an ML model of the study of a defect (r2SCAN, against HSE06's band edges) predicts that interstitial Cd in ZnO in Fm-3m (remark: further charges may be stable) has a defect formation energy E_f (EF at midgap, most favorable chemical potentials) of 4.51 eV. an ML model of the study of a defect (r2SCAN+rVV10, against HSE06's band edges) predicts that Ag on Hf's site in HfS2 in P-3m1 (remark: further charges may be stable) has a defect formation energy E_f (EF at midgap, most favorable chemical potentials) of 1.81 eV. ML-r2SCAN with HSE06 band edges predicts that Se incorporated on the As sublattice in AlGaAs2 in #122 (in the growth that favours it most) (remark: further charges may be stable) has a defect formation energy with EF halfway between the VBM and CBM of 0.61 eV. ML-r2SCAN with HSE06 band edges gives Gd incorporated on the Ca sublattice in calcium stannate (CaSnO3) in #62 (in the growth that favours it most) (remark: further charges may be stable) a defect formation energy with EF halfway between the VBM and CBM of -1.40 eV. ML-r2SCAN with HSE06 band edges predicts that a Ga antisite on the Bi site in Ga16BiAs15 in #156 (in the growth that favours it most) (remark: further charges may be stable) has a defect formation energy with EF halfway between the VBM and CBM of 0.04 eV. an ML model of the study of a defect (r2SCAN+rVV10, against HSE06's band edges) predicts that Ge on As's site in Sb3AsS6 in Pmc21 (remark: further charges may be stable) has a defect formation energy E_f (EF at midgap, most favorable chemical potentials) of 0.47 eV. ML-r2SCAN with HSE06 band edges predicts that Ho incorporated on the Ce sublattice in ceria (CeO2) in #61 (in the growth that favours it most) (remark: further charges may be stable) has a defect formation energy with EF halfway between the VBM and CBM of 0.58 eV. ML-r2SCAN with HSE06 band edges predicts that the Ge self-interstitial in zirconium germanate (ZrGeO4) in #141 (in the growth that favours it most) (remark: further charges may be stable) has a defect formation energy with EF halfway between the VBM and CBM of 4.02 eV. ML-r2SCAN+rVV10 with HSE06 band edges gives N incorporated on the O sublattice in Al3NbO6 in #12 (in the growth that favours it most) (remark: further charges may be stable) a defect formation energy with EF halfway between the VBM and CBM of 0.78 eV. ML-r2SCAN with HSE06 band edges predicts that the Al self-interstitial in aluminum vanadate (AlVO4) in #12 (in the growth that favours it most) (remark: further charges may be stable) has a defect formation energy with EF halfway between the VBM and CBM of 0.55 eV. ML-r2SCAN+rVV10 with HSE06 band edges predicts that the S self-interstitial in AuRhS2 in #194 (in the growth that favours it most) (remark: further charges may be stable) has a defect formation energy with EF halfway between the VBM and CBM of 2.54 eV. ML-r2SCAN with HSE06 band edges gives S incorporated on the O sublattice in In3CuAg2PBr3O7 in #12 (in the growth that favours it most) (remark: further charges may be stable) a defect formation energy with EF halfway between the VBM and CBM of 2.06 eV.